Surrogate-model predictions for materials that may not exist.

Compound, Space group, Method, Unscreened plasma energy of free electrons [eV]
Rh2TiIn, I4/mmm, ML-DFT-r2SCAN, 4.3